ML estimates for materials that may not exist (not first-principles results).

With ML-HSE06+D3, we obtain for In1 S1 Sb1 (#62) an estimated band gap Eg of 1.41 eV.
With ML-r2SCAN, we obtain for a neutral vacancy on the nickel sublattice in Ni9 Pt4 Sn15 (#76) (Ni-rich) a ΔEf of 0.58 eV.
Calculations on Cu1 La1 Sr1 Te3(100) surface (#11) (from the bulk band edges) with ML-HSE06 yield an IP of 5.43 eV.
With ML-r2SCAN+rVV10, we obtain for Na2WS4 (I-42m) a bulk modulus B0 of 21.1 GPa.